ML-r2SCAN+rVV10 gives amorphous Ba57P43 oxide (remark: a learned potential made the glass) a material density of 4.57 g/cm^3.

ML-r2SCAN+rVV10 gives amorphous Al58B30Ca12 oxide (remark: a learned potential made the glass) a material density of 2.75 g/cm^3.